# Approximate values from a learned model for known or invented materials (not calculations)

crystal & symmetry & case & method & remark & result \\
\hline
CoIrTe4 & P2/m & (11-1) surface & ML-PBEsol & - & work function Φ 5.0 eV \\
Ge (110) contacted by Sc3InN (100) & - & - & ML-r2SCAN+rVV10 with HSE06 band edges & this method failed a lab check & φ_Bn 0.7 eV \\
amorphous SiO2/HfO2 stack with an oxide layer whose cations are 75% protactinium and 25% germanium & - & - & ML-r2SCAN & a learned potential made the glass; this method failed a lab check; the HfO2 is largely crystalline & ΔV_T -0.21 V \\
amorphous Sn39Zn34Ga27 oxide & - & - & ML-r2SCAN+rVV10 & a learned potential made the glass & energy of formation ΔE_f -1.8 eV atom⁻¹ \\